Machine-learning estimates, not calculations

[ML-predicted r2SCAN] In2O3, Ta interstitial [+4], bixbyite: energy barrier for diffusion (excluding formation) = 1.69 eV
[ML-predicted r2SCAN] zircon, ZrSiO4, C_O-V_O pair [0]: migration barrier = 2.58 eV
[ML-r2SCAN] tetragonal ZrO2, interstitial Mo [+2]: migration barrier = 2.18 eV
[surrogate HSE06] 4H-SiC, Si-site H with an adjacent Si vacancy, q = +1: rate-limiting migration barrier = 4.72 eV
[ML-r2SCAN] CdTe, Hf_Cd-V_Cd pair with charge 0, zinc-blende: activation energy for migration = 1.3 eV
[ML-predicted r²SCAN] ZnO in P63mc, vanadium migration by the interstitial mechanism, wurtzite, charge +4: migration barrier = 1.38 eV
[ML-predicted HSE06] Si in Fd-3m, Sb_Si bound to a nearest-neighbour Si vacancy in charge state -2, diamond-cubic: migration barrier = 1.6 eV
[estimated HSE06] ZnS, interstitially diffusing Ta, q = +1, zinc-blende: migration barrier = 1.17 eV
[estimated HSE06] GeO2 in P42/mnm, Be_Ge–V_Ge complex [-6], rutile: rate-limiting migration barrier = 2.22 eV
[ML-predicted HSE06] La2O3, Nb interstitial carrying total charge +5, hexagonal: energy barrier for diffusion (excluding formation) = 1.69 eV
[ML-predicted r2SCAN] zinc-blende GaAs, mobile interstitial Bi, q = +1: long-range migration barrier = 1.03 eV
[ML-estimated HSE06] AlN, Al-site Ta with an adjacent Al vacancy [-1], wurtzite: energy barrier for diffusion (excluding formation) = 2.95 eV
[estimated HSE06] SnO in P4/nmm, interstitial W atom with charge +3, tetragonal: migration energy = 1.42 eV
[ML-predicted r2SCAN] TiN in Fm-3m, Cu hopping via vacancies, rock-salt, on N's site, paired with a vacancy of N: migration barrier = 4.18 eV
[ML-estimated r2SCAN] GaSb, Mo_i in the +1 charge state, zinc-blende: long-range migration barrier = 1.05 eV
[estimated HSE06] TiO2 in P42/mnm, Fe_Ti–V_Ti complex [-3], rutile: hopping barrier for long-range diffusion = 1.9 eV